Surrogate-model predictions

Within estimated HSE06, the As_B-W_B complex in cubic BN is found to have a neutral-state association energy of 1.32 eV.
Within ML-predicted HSE06, the nearest-neighbour pair of one Na atom in place of a host W atom and Sn at a site normally held by W in bulk 2H-WS2 is found to have a binding energy for all-neutral constituents of 0.89 eV.
Within estimated HSE06, a Si atom occupying a Hf site beside a P_Hf substitution in ferroelectric orthorhombic HfO2 is found to have a stabilization energy of the pair in P_Hf(+1) + Si_Hf(+1) + h⁺ → P_Hf–Si_Hf(+3) of 0.9 eV.
A N_i interstitial beside a P atom occupying an O site in quartz-type GeO2 was studied in surrogate HSE06, where its binding energy associated with P_O(+1) + N_i(+2) → P_O–N_i(+3) equals 1.8 eV.
The nearest-neighbour pair of a single C interstitial and interstitial Na in diamond cubic Si (Fd-3m) was studied in ML-predicted HSE06, where its reaction energy gain for C_i(-1) + Na_i(+1) → C_i–Na_i(0) equals 1.07 eV.
The first-neighbour pair formed by interstitial Mn and Ag occupying one Zn site in wurtzite ZnO was studied in ML-estimated HSE06, where its binding energy (positive if they attract) (Ag_Zn(-1) + Mn_i(+1) → Ag_Zn–Mn_i(0)) equals 1.18 eV.
Within ML-predicted HSE06, Hf at a Ga site beside a C_Ga substitution in wurtzite GaN is found to have a fixed-charge binding energy (q = +2) of 0.04 eV.
Within ML-estimated HSE06, the As_N-Si_i complex in beta-Si3N4 (P63/m) is found to have a binding energy (positive if they attract) (As_N(0) + Si_i(-1) → As_N–Si_i(-1)) of 1.2 eV.
Within estimated HSE06, the Ge_Ga-N_As pair in zinc-blende GaAs is found to have a charge-conserving binding energy for Ge_Ga(+1) + N_As(0) + 2 e⁻ → Ge_Ga–N_As(-1) of 0.27 eV.
The B_In-W_Ga pair in InGaZnO4 (P2/m) (an ordered alloy) was studied in surrogate HSE06, where its binding energy with the Fermi level at mid-gap equals 0.48 eV.
Within surrogate HSE06, one Ni atom in an interstitial position next to P on the C sublattice in 4H-SiC is found to have a binding energy of the pair in charge state 0 of 0.7 eV.
A nearest-neighbor pair of a Zr interstitial and a F_O substitution in m-ZrO2 was studied in ML-estimated HSE06, where its binding energy (positive if they attract) (Fermi level at mid-gap) equals -0.68 eV.
A single Fe interstitial with a single Fe interstitial as its nearest neighbour in C (Fd-3m) was studied in ML-HSE06, where its pair binding energy for a Fermi level at the valence band's top equals -1.2 eV.
Within ML-HSE06, Be on Ga's site next to N on P's site in zinc-blende GaP is found to have a binding energy evaluated at the valence band's top of 0.06 eV.
Within surrogate HSE06, the Mn_Zr-F_i pair in Hf0.5Zr0.5O2 in hafnia's polar orthorhombic form, with Hf and Zr in alternate (001) planes is found to have a binding energy (positive if they attract) (Mn_Zr(+1) + F_i(+1) → Mn_Zr–F_i(+2)) of 0.38 eV.
Within estimated HSE06, interstitial Cl as a nearest neighbour of an interstitial H atom in zinc-blende InP is found to have an energy gain upon Cl_i(-1) + H_i(+1) → Cl_i–H_i(0) of 0.95 eV.
Within ML-estimated HSE06, the first-neighbour pair formed by substitutional N on the O site and Zr substituting for Si in orthorhombic Si2N2O is found to have a E_B (neutral) of -0.1 eV.
Within ML-HSE06, the N_O-V_Si complex in α-quartz SiO2 is found to have a binding energy (attraction positive) for N_O(-1) + v_Si(-4) → N_O–v_Si(-5) of -2.43 eV.
Lu on Al's site next to P on Al's site in wurtzite AlN was studied in ML-HSE06, where its binding energy for all-neutral constituents equals 0.6 eV.
Within ML-HSE06, cadmium substituting for silicon next to a tungsten atom occupying a hafnium site in hafnon, HfSiO4 is found to have a binding energy (positive if they attract) (Cd_Si(-2) + W_Hf(0) → Cd_Si–W_Hf(-2)) of 0.36 eV.
Within estimated HSE06, a single Li atom replacing Al as a nearest neighbour of an extra F atom between lattice sites in α-Al2O3 is found to have a binding energy of the -1 complex of 1.43 eV.
The nearest-neighbour pair of an interstitial Co atom and Cl substituting for O in rhombohedral LaAlO3 was studied in estimated HSE06, where its binding energy, neutral complex from neutral partners equals 0.71 eV.
A Ba atom occupying an In site paired with the O vacancy in c-In2O3 was studied in ML-HSE06, where its defect-pair binding energy for Ba_In(0) + v_O(+2) → Ba_In–v_O(+2) equals 0.9 eV.
A nearest-neighbor pair of substitutional C on the La sublattice and substitutional Al on the La sublattice in hexagonal La2O3 was studied in estimated HSE06, where its binding energy of the +2 complex equals 0.65 eV.